Machine-learning estimates, not calculations

| crystal | space group | case | method | remark | result |
|---|---|---|---|---|---|
| wurtzite ZnO | - | As on O's site next to Na on Zn's site | estimated HSE06 | - | binding energy of the -2 complex -0.8 eV |
| bixbyite Y2O3 | - | Ca replacing an Y atom paired with Ti on the Y site | estimated HSE06 | - | energy lowering upon pairing, Ca_Y(-1) + Ti_Y(+1) → Ca_Y–Ti_Y(0) 0.45 eV |
| beta-Ga2O3 | C2/m | nearest-neighbor pair of W on the Ga site and Sn in place of one Ga atom | ML-predicted HSE06 | shallow levels aren't counted | +4/+3 level, VBM-referenced 1.47 eV |
| θ-Al2O3 | - | C on Al's site next to W on Al's site | surrogate HSE06 | shallow levels aren't counted | transition level above valence band (+1/0) 4.06 eV |
| HfZrO4 | Pc | Li on the Zr sublattice in the first coordination shell of the Ti-on-Hf substitution, an ordered alloy | ML-HSE06 | - | binding energy (positive if they attract) (Li_Zr(-3) + Ti_Hf(-1) → Li_Zr–Ti_Hf(-4)) -0.31 eV |
| HfO2 | P21/c | As migration by the vacancy mechanism, monoclinic, on Hf's site, paired with a vacancy of Hf, charge -3 | estimated r2SCAN | - | migration enthalpy 3.98 eV |
| zinc-blende AlAs | - | C on Al's site next to Ga on Al's site | ML-HSE06 | - | neutral binding energy 0.09 eV |
| rhombohedral LaAlO3 | R-3c | Sr on the La sublattice paired with one C atom in place of a host Al atom at nearest-neighbour distance | estimated HSE06 | shallow levels aren't counted | -2/-3 ionization level above the VBM 5.3 eV |
| sinoite (Si2N2O) | - | carbon atom occupying an oxygen site paired with phosphorus on the oxygen site | ML-HSE06 | shallow levels aren't counted | energy of the +2/+1 transition above the valence band top 0.52 eV |
| quartz-type GeO2 | - | Te_O-Li_i pair | ML-HSE06 | shallow levels aren't counted | position of the +4/+3 level above the VBM 0.21 eV |
| monoclinic ZrO2 | P21/c | N_O-O_i pair | ML-HSE06 | - | pair binding energy at total charge -1 0.54 eV |
| hexagonal BN | - | substitutional P on the B sublattice beside As on the N site | ML-estimated HSE06 | shallow levels aren't counted | transition level above valence band (+2/+1) 2.06 eV |
| Cu2O | - | interstitial Br atoms with charge +1, cuprite | ML-r2SCAN | - | migration barrier 0.37 eV |
| wurtzite GaN | - | beryllium at a gallium site next to a Hf_Ga substitution | ML-predicted HSE06 | - | binding energy (positive if they attract) (between neutral defects) 3.38 eV |
| 4H-SiC | - | Ga atom occupying a Si site next to Ge in place of one C atom | ML-HSE06 | - | binding energy for E_F pinned at mid-gap -0.2 eV |
| zinc-blende GaAs | - | nearest-neighbor pair of interstitial Mn and Al in place of one Ga atom | estimated HSE06 | - | binding energy of the neutral pair 0.11 eV |
| C | Fd-3m | Ge replacing a C atom paired with a Li_i interstitial | surrogate HSE06 | shallow levels aren't counted | E(0/-1) − E_VBM 4.25 eV |
| cubic BAs | - | Li interstitial directly beside a single Mn interstitial | estimated HSE06 | shallow levels aren't counted | ε(+1/0) − E_V 1.65 eV |
| zircon, ZrSiO4 | - | Zn interstitial with charge +2 | ML-estimated r2SCAN | - | hopping barrier for long-range diffusion 0.07 eV |
| α-quartz SiO2 | - | single Zr atom replacing Si directly beside Ca on the Si sublattice | ML-HSE06 | - | reaction energy gain for Ca_Si(0) + Zr_Si(0) → Ca_Si–Zr_Si(0) 1.27 eV |
| 2H-MoS2 | P63/mmc | Si on Mo's site next to Ti on Mo's site | surrogate HSE06 | shallow levels aren't counted | thermodynamic charge transition level (0/-1) from the valence band 0.06 eV |
| GaP | F-43m | 0 state of Co in interstitial configuration, zinc-blende | ML-estimated r2SCAN | - | hopping barrier for long-range diffusion 0.46 eV |
| β-Si3N4 | - | Ag on the Si sublattice paired with B occupying one Si site at nearest-neighbour distance | ML-estimated HSE06 | - | binding energy (positive if they attract) (Ag_Si(-2) + B_Si(-1) → Ag_Si–B_Si(-3)) -0.42 eV |
| zinc-blende ZnTe | - | C_int^0 | ML-estimated HSE06 | - | diffusion barrier 0.81 eV |
| tetragonal SrTiO3 | I4/mcm | Mg atom occupying a Ti site next to Se substituting for O | estimated HSE06 | - | binding energy with the Fermi level at the conduction band's bottom 0.06 eV |
| diamond cubic Si | Fd-3m | O on the Si sublattice paired with the Se_Si substitutional defect at nearest-neighbour distance | ML-estimated HSE06 | - | neutral complex dissociation energy 2.54 eV |
| fluorite CaF2 | - | O_F-P_Ca pair | ML-predicted HSE06 | shallow levels aren't counted | transition level above valence band (0/-2) 7.03 eV |
| wurtzite AlN | P63mc | Sr on Al's site next to interstitial Cr | surrogate HSE06 | - | binding energy (Fermi level at the valence band's top) 0.18 eV |
| In2O3 | Ia-3 | In-site Ga with an adjacent In vacancy with charge -3, bixbyite | ML-estimated HSE06 | - | kinetic barrier to long-range diffusion 2.13 eV |
| ZrN | - | Ru_N + V_N complex, rock-salt | ML-r2SCAN | - | migration barrier 3.92 eV |
| GaSb | - | Ge atom at an interstitial site with charge +2, zinc-blende | ML-r2SCAN | - | activation energy for migration 1.15 eV |
| cubic CdTe | - | one Ag atom in place of a host Cd atom next to P at a site normally held by Te | estimated HSE06 | - | fixed-charge binding energy (q = -2) -0.32 eV |